Formula & Method & Remark & Electron injection barrier [eV] \\
\hline
P63/mmc Mo2GaC(0001) on P63mc AlN(11-20) & ML-r²SCAN+rVV10 with HSE06 band edges & this method failed a lab check & 2.60 \\